Y2RhCuGa (space group Imm2); ML-r2SCAN meta-GGA; interband ε2 at 1.5 eV: 19.7
Ta3VS12 (space group I-4); ML-r2SCAN+rVV10; total density of states (TDOS) at EF: 0.159 per eV per atom